Surrogate-model predictions (not first-principles results).

When Sc2Zn7 in P-31m is calculated with ML-r²SCAN, the volume per atom is 15.9 Å³/atom. When Fe3Gd7O13Br in R3c is calculated with ML-r2SCAN+U, the magnon band width is 15.2 meV. When Mg2Ti4Fe12O21 in P2/m is calculated with ML-r2SCAN+U shifted to the HSE06 gap, the Δn (long-wavelength limit) is 0.111. When Sr3Zn8Bi in P4/nmm is calculated with ML-r²SCAN, the imaginary part of the interband dielectric function at 1 eV is 41.0.